Surrogate-model predictions for materials that may not exist (not first-principles results):

ML-r2SCAN+rVV10 run on ZrTiS4 (P4122, tetragonal), (110) surface plane finished: γ_surf = 0.48 J/m^2
ML-DFT (r2SCAN) run on Fe3WSi4 (P31), (0001) surface finished: γ_surf = 2.24 J/m^2